Estimates for ideal, clean interfaces

film of AgMg(110) on B-terminated YB2(0001) (aluminium diboride type) by estimated r²SCAN+rVV10 (remark: this method has passed no lab check, and failed one on pairs that react) → work of separation 3.39 J m⁻²
Fd-3m LaMg2(111) on Fd-3m Ge(111) by estimated r²SCAN+rVV10 (remark: this method failed a lab check: work of separation) → work of separation 2.41 J m⁻²